Learned estimates of DFT results for possibly hypothetical materials (not first-principles results).

1. ThSi2-type GdSi2, Gd–Si antisite pair, charge: 0: ML-r2SCAN meta-GGA E_f (close antisite pair) 3.7 eV
2. LiF2 (#61), (010) facet, from the bulk band edges: ML-r2SCAN meta-GGA ionisation energy 9.3 eV